- Cs₃ZrOF₅ (I4mm, tetragonal), for T = 300 K: ML-r2SCAN isotope-pure lattice thermal conductivity (LTC) 0.79 W/(m·K)
- cobalt monoantimonide gate on a-ZrO₂, with 7 O/nm² at the interface: ML-r2SCAN (remark: a learned potential made the glass; this method failed a lab check) EWF 5.12 eV
- RaPdCl₅ (Immm, orthorhombic): ML-r2SCAN+rVV10 hole effective mass m_p* 0.170 m_e
- MgNb2B2O9 (P1): ML-HSE06 formation energy -2.63 eV/atom
- HgMnTe₃O₁₂ (R3̄, rhombohedral): ML-r2SCAN+U and HSE06 electronic part of the relative permittivity (ε_el) 4.38
- Mg₀.₈₇Hf₀.₀₉Ti₀.₀₄O₁.₁₃ glass: ML-r2SCAN (remark: a learned potential made the glass) ε_s 11.9
- PbZrO4 (I41/a): ML-r2SCAN bulk modulus B 169 GPa
- Sn₃O₅Te (Pmn2₁, orthorhombic): ML-r2SCAN+rVV10 predicted bandgap energy 0.00 eV
- Sr3V on amorphous Al2O3: ML-r2SCAN (remark: a learned potential made the glass) work of separation with slabs frozen at the interface geometry 2.65 J/m²
- ZnV2O6 (P-31m): ML-r2SCAN+D4 predicted bandgap energy 1.72 eV
- bismuth(0001)/monolayer tungsten disulfide: ML-r2SCAN+rVV10 unrelaxed interfacial cleavage energy 0.28 J/m²
- LaNiPO (P4/nmm): ML-r2SCAN plasma frequency 3.91 eV